Machine-learning estimates, not calculations

Calculations on Mg(10-10) [P63/mmc] grown on CaSO4(001) [Cmcm] with ML-r2SCAN+rVV10 (remark: this method failed a lab check: work of separation) yield a work of separation of 0.4 J/m².

Calculations on ZrRh3(111) [Pm-3m] grown on Nd(0001) [P63/mmc] with ML-r2SCAN+rVV10 yield a work of separation of 3.4 J/m².